1. Zr₄TaC₄N(001) surface (space group No. 87): ML-DFT-r2SCAN work function 3.2 eV
2. amorphous Sb7Te66S27: ML-r2SCAN with HSE06's shift (remark: a learned potential made the glass; this method failed a lab check) predicted Tauc gap 0.6 eV